# Approximate values from a learned model for possibly hypothetical materials (not simulated directly)

* BeSnSbAs (P3m1), (0001) surface: ML-r2SCAN+rVV10 surface energy σ 0.73 J/m2
* FePtInO5 (Cm), (20-1) surface, from the bulk band edges: ML-HSE ionization potential 7.26 eV
* ScTi14Ge2N (#160), (11-20) facet: an ML model of the study of adsorption in HSE06+D4 (starting from r2SCAN's structures) H adsorption energy (HSE06+D4) -1.40 eV
* Mn3ScY2Te6 (#12): ML-r2SCAN+rVV10 Drude plasma frequency 1.96 eV
* Na(ClO2)F2 (Cmcm): ML-r²SCAN hole eff. mass 4.4 m_0
* K(110) on top of SrF2(111): ML-r2SCAN+rVV10 (remark: this method failed a lab check) work of separation 0.19 J/m2
* K3V3Co2Sb5P2 (#8), (101) facet: ML-r2SCAN+rVV10 work function φ 3.76 eV
* NaAl2GeAs (#156), (0001) facet: ML-r2SCAN+rVV10 ionization potential 2.04 eV
* Cu2CoScO5 (#4): ML-r2SCAN+U hole eff. mass 4.9 m_0
* HfGa2 (P31m): ML-r2SCAN+rVV10 incompressibility 125 GPa
* Pm-3m CoAl(110) on P21/c Ag2SiS3(001): ML-r2SCAN+rVV10 (remark: this method failed a lab check) work of separation 1.27 J/m2
* CH4BaN6O4 (#2), (010) facet: ML-r2SCAN+rVV10 surface energy σ 0.34 J/m2
* Co2CdGeO4 (Pmn21): ML-HSE ΔHf -1.24 eV per atom
* Pb4HfTi3O12 (Pccm): ML-r2SCAN, quasi-harmonic to first order direction-averaged linear expansion coefficient αL(300 K) computed with the r2SCAN functional 6.9 10⁻⁶/K
* K2Li2US4 (#12), (110) facet: ML-r²SCAN surface energy σ 0.44 J/m2
* Ca4TiN4 (#2): ML-r²SCAN isotope-pure κph at T = 300 K, averaged over directions (BTE, r2SCAN) 5.2 W m⁻¹ K⁻¹